Surrogate-model predictions

Within ML-estimated HSE06, Na on Si's site next to interstitial Mn in Si2N2O (Cmc21) is found to have a binding energy E_b for (Na(Si)–Mn(i))^3- from Na(Si)^3- + Mn(i)^0 (energy released on pairing) of 0.89 eV.